Surrogate-model predictions

[estimated r2SCAN+rVV10] Fm-3m Cu(111) on a P42/mnm MgF2(100) substrate (remark: this method failed a lab check: work of separation): work of interfacial separation = 0.36 J/m²
[estimated r2SCAN+rVV10] P63/mmc Nb2GaC(0001) on a P6/mmm LaZn5(10-10) substrate: work of interfacial separation = 3.55 J/m²